Machine-learning estimates, not calculations

Compound	Case	Functional	Remark	+3/+1 ionization level above the VBM [eV]
monoclinic ZrO2	Se in place of one O atom paired with a H interstitial	ML-HSE06	shallow levels aren't counted	1.52